Rough figures, taken from calculations and perturbed at random

approximate HSE06 predicts that Zn occupying one In site in the first coordination shell of a vacancy left by a missing In atom in bixbyite In2O3 (remark: the host may rearrange around Zn_In–v_In(+1); the host may rearrange around Zn_In–v_In(0)) has an energy of the +1/0 transition above the valence band top of 0.71 eV.
approximate HSE predicts that vanadium (V, which isn't a vacancy) on Si's site next to interstitial F in 4H-SiC in P63mc has a (-1/-2) thermodynamic transition level above the valence band edge of 2.73 eV.